# ML estimates (not calculations)

Calculations on PbY₂Te (Amm2) with ML-r²SCAN yield a predicted VBM–CBM gap of 0.00 eV.
Calculations on amorphous SiO₂/HfO₂ with a mixed-oxide dipole layer (50% Ba, 50% Yb) with ML-r²SCAN (remark: a learned potential made the glass; this method failed a lab check; the HfO2 is largely crystalline) yield a shift in threshold voltage of -0.917 V.
With ML-r2SCAN+rVV10, we obtain for a-Nb₀.₉Ti₀.₁O₂.₄₅ (remark: a learned potential made the glass) a mass density of 4.14 g cm⁻³.
With ML-r2SCAN+rVV10, we obtain for Pm-3m Pd3Sn(100) on C2/c Bi2Ti4O11(201) (remark: this method failed a lab check) a W_sep of 1.12 J m⁻².
With ML-HSE06, we obtain for LaMnRbBr₆ (P-31c) a predicted VBM–CBM gap of 4.92 eV.
Calculations on orthorhombic Gd₃GaO₆ (110)/tetragonal AgLaOS (001), lattice match 3 with ML-r2SCAN+rVV10 with HSE06 band edges (remark: 4f levels left out) yield a barrier height for holes going from Gd₃GaO₆ to AgLaOS of -1.89 eV.
With ML-r²SCAN, we obtain for CrTlGeSeS₃ (P2₁/m) (remark: without LO-TO splitting) a highest-frequency Γ mode without LO–TO splitting of 381 cm⁻¹.
With ML-r2SCAN with HSE06 band edges, we obtain for Sc5Si3 on Si(001), with segregated Sn (remark: this method failed a lab check) an electron Schottky barrier of 0.19 eV.
Calculations on rhombohedral diyttrium carbide (0001)/cubic sodium hydride (100) with ML-r2SCAN+rVV10 (remark: this method failed a lab check) yield a W_sep of 0.65 J m⁻².
Calculations on Co on Cd's site in MgCdZn2Se4 (I-42m) with ML-r2SCAN+rVV10 with HSE06 band edges (remark: further charges may be stable) yield a (+/0) CTL above the VBM of 0.13 eV.
Calculations on the Ba₀.₅Sr₀.₅Sn₀.₅Ti₀.₅O₃/lead zirconate interface, strained to Ba₀.₅Sr₀.₅Zr₀.₅Ti₀.₅O₃ (001) with an ML model of a dielectric-dependent hybrid + SOC (remark: this method failed a lab check) yield a barrier height for electrons going from Ba₀.₅Sr₀.₅Sn₀.₅Ti₀.₅O₃ to PbZrO₃ of -0.41 eV.
With ML-r²SCAN, we obtain for Cu₂EuBaSb₂ (P1) a ΔE_f of -0.81 eV/atom.
With ML-r2SCAN with HSE06's shift, we obtain for a-Ge₁₇S₁₄Se₅₉Te₁₀ (remark: a learned potential made the glass; this method failed a lab check) a predicted Tauc band gap of 1.54 eV.
Calculations on a neutral vacant O site in MnCaNaO₄ (Pnma) (O-rich) with ML-r2SCAN+U yield a defect formation energy of 2.86 eV.
With ML-HSE06 on a learned potential's paths, we obtain for Zn hopping between interstitial positions in Zn₈Se₇Te (F-43m) (ion charge: 2, path: the easiest) a diffusion barrier of 0.61 eV.
Calculations on Si₁₃H₉FO₃ (P-1) with ML-r2SCAN+rVV10 yield an electron band mass of 1.23 m₀.
With ML-r2SCAN+rVV10 with HSE06 band edges, we obtain for a vacant Rb site in AcCeRb₂S₄ (P2/m) (in the growth that favours it most) (remark: further charges may be stable) a formation energy with the Fermi level at midgap of 0.18 eV.
With ML-r²SCAN, we obtain for a (20-1)-oriented HfPtSr₂O₆ surface (C2/m) a γ_surf of 1.61 J m⁻².
Calculations on Co on Zn's site in Cu2ZnSiS4 (Pc) with ML-HSE06 (remark: further charges may be stable) yield a (0/-) CTL above the VBM of 2.10 eV.
Calculations on orthorhombic strontium zirconate (010)/hexagonal boron nitride (0001) with ML-r2SCAN+rVV10 with HSE06 band edges yield a barrier height for holes going from SrZrO₃ to BN of 0.29 eV.
With ML-r²SCAN, we obtain for MoTa₃₅Ge₁₈ (Cm) a predicted VBM–CBM gap of 0.00 eV.
With ML-r2SCAN with HSE06 band edges, we obtain for an I substitutional on O in TcRaO₃ (R-3m) (in the growth that favours it most) (remark: further charges may be stable) a formation energy with the Fermi level at midgap of 3.52 eV.
Calculations on amorphous Sn47In29Zn24 oxide with ML-r2SCAN with HSE06's shift (remark: a learned potential made the glass; this method failed a lab check) yield a predicted Tauc band gap of 2.11 eV.
With ML-r2SCAN+rVV10 with HSE06 band edges, we obtain for cubic gold (111) on top of cubic potassium hydride (110) (remark: this method failed a lab check) an electron Schottky barrier of 1.73 eV.